Estimates, from a fitted model

ML-estimated θ_D [K]:
BaVRuAs2 = 258
Ce0.69Te2Mo0.31 = 172
Ti5GaSb2 [I4/mcm] = 348
VIn3Rh = 241
Ni2BF = 412
NaGa4Co = 305
Zr2NbAu4Sb4 = 201
SrCu3Ru4O12 = 495